Properties predicted by machine learning for materials that may not exist (not calculations)

We ran ML-r2SCAN+rVV10 on a-Y<sub>0.88</sub>Ti<sub>0.12</sub>O<sub>1.56</sub> (remark: a learned potential made the glass) and found that its density is 5.0 g/cm³.
We ran ML-r2SCAN+rVV10 on a-Al<sub>0.39</sub>Ge<sub>0.35</sub>In<sub>0.26</sub>O<sub>1.675</sub> (remark: a learned potential made the glass) and found that its density is 4.7 g/cm³.